- Ge–As–Se glass (35 at.% Ge, 24 at.% As and 41 at.% Se): an ML model of a learned potential density (d) 4.56 g/cm³
- Ca<sub>8</sub>Cd<sub>9</sub>CuO<sub>18</sub> in C2/m, no. 12, (131)-oriented surface: ML-r²SCAN+rVV10 γ<sub>surf</sub> 0.97 J m-2
- La<sub>6</sub>Al<sub>3</sub>O in Cmc2<sub>1</sub>, no. 36: ML-r²SCAN+rVV10 estimated band gap 0.00 eV
- Mn<sub>3</sub>V<sub>8</sub>Ni<sub>3</sub>Ru<sub>2</sub>O<sub>28</sub> in Pnma, no. 62: ML-r²SCAN+U, with HSE06's ε∞ low-frequency dielectric constant 15.0
- HgCd in P6<sub>3</sub>/mmc, no. 194, (20-21)-oriented surface: ML-r²SCAN DFT-r2SCAN adsorption energy of atomic fluorine -0.44 eV
- Na<sub>2</sub>Li<sub>3</sub>Cr<sub>5</sub>Ge<sub>5</sub>Te<sub>15</sub> in P-1, no. 2: ML-HSE06 estimated band gap 0.46 eV
- AgVO<sub>3</sub> in Cm, no. 8, Ti on the vanadium site (Ti<sub>V</sub>): an ML model of the study of a defect (r²SCAN, against HSE06's band edges) (remark: further charges may be stable) ΔE<sub>f</sub> of the defect at midgap under optimal growth conditions for its formation 1.05 eV
- MgFe<sub>17</sub>Hg<sub>4</sub>Zn<sub>4</sub> in P4/m, no. 83: ML-r²SCAN Drude plasma frequency 4.55 eV
- MgPd<sub>3</sub>Al<sub>2</sub> in P4/mmm, no. 123: ML-HSE06 estimated band gap 0.00 eV
- CsMgPO<sub>4</sub> in P2<sub>1</sub>/c, no. 14: ML-r²SCAN G-modulus 17.1 GPa
- FeIr5Al6 in Cmmm, (201) surface: ML-RPBE ΔE_CO* (RPBE) -1.84 eV
- Co7NiSn4Pd in R-3m: ML-r²SCAN+D4 estimated band gap 0.00 eV
- In0.75Ga0.25As/In0.75Ga0.25As0.125P0.875 on GaSb(001): ML-HSE06 + spin-orbit coupling (remark: this method failed a lab check) valence-band edge of In<sub>0.75</sub>Ga<sub>0.25</sub>As above that of In<sub>0.75</sub>Ga<sub>0.25</sub>As<sub>0.125</sub>P<sub>0.875</sub> 0.16 eV
- Ir(001)/Li<sub>2</sub>O(111) interface: ML-r²SCAN+rVV10 with HSE06 band edges electron injection barrier 4.44 eV
- BaSr2LaRh in P4/mmm: ML-r²SCAN Drude plasma frequency 2.48 eV
- PtIr<sub>2</sub>Te<sub>6</sub> in C2/m, no. 12: ML-r²SCAN (remark: without LO-TO splitting) ω<sub>max</sub>(Γ) 199 1/cm
- Ti<sub>20</sub>Zn<sub>3</sub>B<sub>12</sub>Au in P1, no. 1: ML-r²SCAN direction-averaged coefficient of linear thermal expansion (CLTE) at 300 K 7.4 ppm/K
- Fe<sub>3</sub>RhIn<sub>4</sub> in I4/mmm, no. 139: ML-r²SCAN enthalpy of formation 0.06 eV/atom
- K<sub>2</sub>TiF<sub>6</sub> in Fm-3m, no. 225: ML-r²SCAN effective mass of electrons 29 m0
- Ta<sub>3</sub>Mo<sub>2</sub>WS<sub>7</sub> in P3m1, no. 156: ML-r²SCAN Drude plasma frequency 2.37 eV
- Ba<sub>2</sub>S in P-3m1, no. 164, (10-10)-oriented surface: ML-r²SCAN+D4 E<sub>vac</sub> − E<sub>F</sub> 2.32 eV
- RbNbO3 in Pm-3m: ML-r²SCAN bulk modulus B 185 GPa
- Ga<sub>2</sub>GeSe<sub>4</sub> in P-3m1, no. 164: ML-HSEsol high-frequency relative permittivity 8.7
- Cu<sub>0.8</sub>Si<sub>0.2</sub>S<sub>1.2</sub>/GaN interface: ML-r²SCAN with hybrid band edges (remark: a learned potential made the glass; this method failed a lab check) ΔE<sub>c</sub> (Cu<sub>0.8</sub>Si<sub>0.2</sub>S<sub>1.2</sub> relative to GaN) 1.26 eV